Task: estimate the ML-r2SCAN+U result for GeY$_2$V$_3$(PO$_4$)$_6$ (space group P1).
Answer: magnetization 0.099 T

Q: What does ML-r2SCAN with spin–orbit coupling give for CrSn3(PO4)6 (space group R3)?
A: The spin-orbit-induced spin splitting in the valence band is 1.16 meV.